Estimated by a model fitted to DFT

{"compound": "D022 NbGa₃(101)/orthorhombic BeSiN₂(010) interface", "method": "estimated r²SCAN+rVV10", "remark": "this method failed a lab check: work of separation", "work of separation W_sep [J/m^2]": 1.94}
{"compound": "orthorhombic V₃B₄(112)/hexagonal Pd₂Si(101̄0) interface", "method": "estimated r²SCAN+rVV10", "work of separation W_sep [J/m^2]": 3.32}
{"compound": "Td-WTe₂(001)/cubic TaN(100) interface", "method": "estimated r²SCAN+rVV10", "work of separation W_sep [J/m^2]": 1.1}
{"compound": "Fm-3m YH2(111) on 6H SiC(0001)A", "method": "estimated r²SCAN+rVV10", "remark": "this method failed a lab check: work of separation", "work of separation W_sep [J/m^2]": 2.71}
{"compound": "hcp Os(101̄1)/cubic TaC(100) interface", "method": "estimated r²SCAN+rVV10", "work of separation W_sep [J/m^2]": 3.89}
{"compound": "P4/mmm NbIr(101) on Pm-3m SmRh(100)", "method": "estimated r²SCAN+rVV10", "work of separation W_sep [J/m^2]": 4.17}
{"compound": "orthorhombic PtGe(011)/fcc Pt(100) interface", "method": "estimated r²SCAN+rVV10", "work of separation W_sep [J/m^2]": 3.47}
{"compound": "Al(001) bonded to SiO₂(111) (α-cristobalite type)", "method": "estimated r²SCAN+rVV10", "remark": "this method failed a lab check: a work of adhesion's change between two substrates", "work of separation W_sep [J/m^2]": 0.74}
{"compound": "P6/mmm FeSn(10-10) on Pm-3m LuPd(100)", "method": "estimated r²SCAN+rVV10", "work of separation W_sep [J/m^2]": 2.96}
{"compound": "R-3c LaAlO3(11-20) on Pnma GdAlO3(100)", "method": "estimated r²SCAN+rVV10", "work of separation W_sep [J/m^2]": 3.82}
{"compound": "Cu(111) bonded to Sn-ended orthorhombic perovskite-type CaSnO₃(010)", "method": "estimated r²SCAN+rVV10", "remark": "this method failed a lab check: a work of adhesion's change between two substrates", "work of separation W_sep [J/m^2]": 1.6}
{"compound": "Ti(0001) bonded to orthorhombic perovskite-type LaInO₃(001)", "method": "estimated r²SCAN+rVV10", "remark": "this method failed a lab check: a work of adhesion's change between two substrates", "work of separation W_sep [J/m^2]": 4.17}
{"compound": "cubic PbTiO₃(110)/rhombohedral NaRhO₂(0001) interface", "method": "estimated r²SCAN+rVV10", "work of separation W_sep [J/m^2]": 1.03}
{"compound": "tetragonal Hf₃Ge₂(100)/tetragonal Ba₃SiO₅(001) interface", "method": "estimated r²SCAN+rVV10", "remark": "this method failed a lab check: work of separation", "work of separation W_sep [J/m^2]": 1.76}
{"compound": "monoclinic Te₂O₅(001)/antifluorite Na₂Te(110) interface", "method": "estimated r²SCAN+rVV10", "work of separation W_sep [J/m^2]": 0.78}
{"compound": "hexagonal Mn₅Ge₃(101̄0)/monoclinic ZrTe₃(001) interface", "method": "estimated r²SCAN+rVV10", "work of separation W_sep [J/m^2]": 0.91}